| crystal | space group | system | method | activation energy for migration [eV] |
|---|---|---|---|---|
| cubic CsHgF3 | #221 | vacancy-mediated fluorine self-diffusion, ion charge: -1, path: the easiest | ML-HSE06 on a learned potential's paths | 0.24 |
| hexagonal LaFeCo3B | #191 | iron hopping between interstitial positions, path: the easiest | ML-r2SCAN on a learned potential's paths | 0.79 |